Task: estimate the ML-DFT (r2SCAN) result for Ca/Li site exchange in Ca₂LiNS (P4/mmm) (charge: 0).
Answer: formation energy of a close antisite pair 1.83 eV

Task: estimate the ML-DFT (r2SCAN) result for amorphous SiO2/HfO2 with an oxide layer of 75% Li and 25% Bi (remark: a learned potential made the glass; this method failed a lab check; the HfO2 is largely crystalline).
Answer: ΔVt -1.014 V

Task: estimate the ML-r²SCANh result for ScSi19C15O7 (Cm) (remark: without LO-TO splitting).
Answer: top zone-centre optical mode 1045 cm⁻¹

Task: estimate the ML-DFT (r2SCAN) result for La₈Ge₅Sb (I4̄).
Answer: estimated band gap E_g 0.00 eV

Q: What does ML-r²SCAN with hybrid band edges give for a film of a-Ti₀.₇Si₀.₃O₂ on Si (remark: a learned potential made the glass; this method failed a lab check)?
A: The CBO (Ti₀.₇Si₀.₃O₂ − Si) is 0.53 eV.

Q: What does ML-r²SCAN+rVV10 give for TiTeAsP₂ (P4/mmm)?
A: The K_0 is 84 GPa.

Q: What does ML-DFT (r2SCAN) give for a solid solution of fluorine in aluminum at a temperature of 550 K?
A: The grain boundary segregation free energy is -0.76 eV.

Task: estimate the ML-r²SCAN+rVV10 result for Pu₃Ba₃As₂P₄ (P6̄2m).
Answer: K_0 57 GPa